# Neural-network predictions (not first-principles results)

## Ge₂ON₂ (No. 36), aluminum dopant on a nitrogen site
ML-DFT-HSE06 results
remark: further charges may be stable
transition level above valence band (0/-1): 3.33 eV

## Ag₃PS₄ (No. 31), silver vacancy defect
ML-DFT-HSE06 results
remark: further charges may be stable
transition level above valence band (0/-1): 0.09 eV

## AgCuInGaTe4 (I-4), N on Te's site
ML-DFT-HSE06 results
remark: further charges may be stable
transition level above valence band (0/-1): 0.03 eV

## BaSi₇N₁₀ (No. 7), phosphorus dopant on a silicon site
ML-r2SCAN with HSE06 band edges results
remark: further charges may be stable
transition level above valence band (0/-1): 4.25 eV

## C8H4F3Rb (P21/c), Rb vacancy
ML-r2SCAN+rVV10 with HSE06 band edges results
remark: further charges may be stable
transition level above valence band (0/-1): 1.75 eV

## Hf2N2Se (P63/mmc), N on Se's site
ML-DFT-HSE06 results
remark: further charges may be stable
transition level above valence band (0/-1): 0.00 eV

## Cu₂ZnPTeS₃ (No. 8), nickel dopant on a zinc site
ML-DD-RSH-CAM results
remark: further charges may be stable
transition level above valence band (0/-1): 1.14 eV

## K₃YSc₂S₆ (No. 12), scandium vacancy defect
ML-DFT-HSE06 results
remark: further charges may be stable
transition level above valence band (0/-1): 0.91 eV

## CaSc₂TiO₆ (No. 146), hydrogen interstitial defect
ML-DFT-HSE06 results
remark: further charges may be stable
transition level above valence band (0/-1): 4.50 eV

## Zn₂SiAg₄P₁₄ (No. 1), phosphorus vacancy defect
ML-r2SCAN+rVV10 with HSE06 band edges results
remark: further charges may be stable
transition level above valence band (0/-1): 0.79 eV

## Zn₃MoN₄ (No. 31), molybdenum vacancy defect
ML-DFT-HSE06 results
remark: further charges may be stable
transition level above valence band (0/-1): 2.59 eV

## Ga₂SbSe₄ (No. 126), hydrogen interstitial defect
ML-r2SCAN+rVV10 with HSE06 band edges results
remark: further charges may be stable
transition level above valence band (0/-1): 1.42 eV

## Cu₂MgSnTe₄ (No. 121), copper vacancy defect
ML-DFT-HSE06 results
remark: further charges may be stable
transition level above valence band (0/-1): 0.05 eV

## pyrite-type ZnO₂, carbon dopant on an oxygen site
ML-r2SCAN with HSE06 band edges results
remark: further charges may be stable
transition level above valence band (0/-1): 2.75 eV

## AgGeSbO₅ (No. 15), nitrogen dopant on an oxygen site
ML-DD-RSH-CAM results
remark: further charges may be stable
transition level above valence band (0/-1): 2.34 eV

## MgGeO3 (R-3), Ni on Mg's site
ML-r2SCAN with HSE06 band edges results
remark: further charges may be stable
transition level above valence band (0/-1): 5.65 eV